Neural-network predictions for materials that may not exist

AgZn2InSe4 [I-42m], Co_Zn center | ML-r2SCAN+rVV10 with HSE06 band edges (remark: further charges may be stable) | donor level (0/+1) above Ev 0.0 eV
β-(AlxGa1−x)2O3 (x = 0.375)/β-Al1.25In0.25Ga0.5O3 heterostructure, coherently strained to (−201)-oriented β-Al0.25Ga1.75O3 | an ML model of a dielectric-dependent hybrid+SOC (remark: this method failed a lab check) | valence band step from β-Al1.25In0.25Ga0.5O3 to β-Al0.75Ga1.25O3 0.0 eV
NaCa(BF4)(SO4) [I-4m2], (001) surface, from the bulk band edges | ML-r2SCAN+rVV10 | IP 8.0 eV
LaYSn [I4/mmm] | ML-DFT (r2SCAN) | predicted band gap 0.0 eV
Zr4Sc42Be3Ag5 [C2/m] | ML-DFT (r2SCAN) | rigidity modulus 35 GPa
Sr3SnV12O32 [Cm] | ML-r2SCAN+U | predicted band gap 0.7 eV
Y3ZrRh4 [P6_422] | ML-DFT (r2SCAN) | bulk modulus 118 GPa
LuNi3GaO6 [P4_12_12] | ML-DFT (r2SCAN) | effective mass of electrons 0.6 mₑ
SrIn2As2 [R-3m], (0001) facet, from the bulk band edges | ML-r2SCAN+rVV10 | IP 4.3 eV
TiTa3N6 [C2/m], (100) surface | ML-DFT (r2SCAN) | vacuum work function 3.7 eV
CsUO3F [P2_1/m], neutral V_F center, F-rich | ML-DFT (r2SCAN) | E_form 5.0 eV
Pm-3m YZn (110) on a P4/mmm Ca3BN3 (110) substrate | ML-r2SCAN+rVV10 with HSE06 band edges (remark: this method failed a lab check) | electron barrier height 0.0 eV
Si1−xGex (x = 0.9375)/ZnSe heterostructure, coherently strained to (001)-oriented Si | ML-HSE06+SOC (remark: this method failed a lab check) | valence band step from ZnSe to Si0.0625Ge0.9375 1.5 eV
graphite contact to monolayer PdS2 | ML-r2SCAN+rVV10 with HSE06 band edges (remark: this method failed a lab check) | electron barrier height 0.7 eV
IrSbS [P2_1/c] | ML-DD-r2SCANH with spin-orbit coupling | predicted band gap 1.6 eV
amorphous Al86Ca14 oxynitride with 19% N | ML-r2SCAN with HSE06's shift (remark: a learned potential made the glass; this method failed a lab check) | predicted E_Tauc 4.8 eV
Ta2ZnGe [R-3m] | ML-DFT (r2SCAN) | formation energy from the elements -0.1 eV/atom
Ca3Cu6Si5AuSe [P4/mmm] | ML-DFT (r2SCAN) | rigidity modulus 47 GPa
bilayer of VOBr2 | ML-r2SCAN+rVV10 (remark: this method failed a lab check) | separation work 0.24 J m⁻²
PdSi/BP (110) interface | ML-DFT (r2SCAN) | interface energy per unit area 1.6 J m⁻²
Sr5Nb2O10 [Pc] | ML-DFT (r2SCAN) | direction-averaged phonon thermal conductivity of the isotopically pure crystal at 300 K from the Boltzmann transport equation with r2SCAN 1.3 W/mK
ThIrC2 [P4_1] | ML-DFT (r2SCAN) | rigidity modulus 74 GPa
magnesium hafnate (MgHfO3) [Cmme], (010) facet | ML-DFT (r2SCAN) | IP 6.8 eV
La2MgZnGa2Ir4 [I-4m2] | ML-DFT (r2SCAN) | formation energy from the elements -0.7 eV/atom
RuAl on β-Ga2O3(100) | ML-r2SCAN with HSE06 band edges (remark: this method failed a lab check) | electron barrier height 0.2 eV
Zr in Co at 500 K | ML-DFT (r2SCAN) | ΔG_seg (bulk → GB) -1.0 eV
a-SiO2/a-HfO2 interface with In–Sn oxide interlayer (cation ratio 75:25) | ML-DFT (r2SCAN) (remark: a learned potential made the glass; this method failed a lab check; the HfO2 is largely crystalline) | threshold voltage shift -0.13 V
Tl4AtCl3 [Cmmm] | ML-hybrid DFT (HSE06) | predicted band gap 2.3 eV
NaPd6Pt [Fm-3m] | ML-DFT (r2SCAN) | rigidity modulus 53 GPa
a-Se0.37Te0.32Ge0.31 | ML-r2SCAN+rVV10 (remark: a learned potential made the glass) | mass per unit volume 4.8 g/cm^3
Zr4FeSe3 [C2/m], (112) surface | ML-DFT (r2SCAN) | vacuum work function 3.5 eV
ScPd3 on Ga2AsSb(001) | ML-r2SCAN with HSE06 band edges (remark: this method failed a lab check) | electron barrier height 0.1 eV